These calculated values have been blurred a little, so none is exact.

Approximate HSE06 + spin-orbit coupling hole barrier from the first layer into the second for the junction between GaAs0.9375Sb0.0625 and Al0.75Ga0.25As, (001) orientation, at the in-plane lattice constant of GaAs: about 0.70 eV.
Entry for selenium substituted for germanium or silicon at the interface of Ge grown on Si(111) (1.95×10¹⁴ per cm²): approximate DFT (r2SCAN) energy relative to the main interface site (in place of Ge, in the interior of Ge) = 0.21 eV.
[approximate HSE06 + spin-orbit coupling] The hole barrier from the first layer into the second for the junction between Zn0.5Cd0.5S0.25Se0.75 and Zn0.5Mg0.5S0.3125Se0.6875, (110) orientation, at the in-plane lattice constant of ZnSe0.75Te0.25 is about 0.42 eV.
The binding energy (positive if they attract) (between neutral defects) obtained with approximate hybrid DFT (HSE06) for K on Sn's site next to K on Sn's site in α-SnO (P4/nmm) is about -0.70 eV.
In this work, the unrelaxed work of separation for a film of crystalline MoAlN2 on amorphous ZrO2, with 7 O/nm² at the interface (remark: a learned potential made the glass) at the approximate DFT (r2SCAN) level is 4.42 J/m².
The conduction band offset (GaAs less Ge) for the GaAs-on-Ge(001) heterojunction, according to approximate hybrid DFT (HSE06), is about -0.29 eV.
The table lists the approximate hybrid DFT (HSE06) binding energy (positive if they attract) (between neutral defects) for a nearest-neighbor Au_{Si}–Li_{i} pair in silicon-I as 0.85 eV.
For reference, the approximate hybrid DFT (HSE06) metastable transition level below conduction band (+4/+3) for a nearest-neighbor Li_{Ga}–S_{O} pair in beta-gallium oxide (remark: Li_Ga–S_O(+4) has rearranged away from the named sites) is about 0.8 eV.
